Output of a DFT surrogate for known or invented materials (not calculations):

We ran ML-r²SCAN+rVV10 on Ni2F5 (C2/c) and found that its bulk elastic modulus is 83 GPa.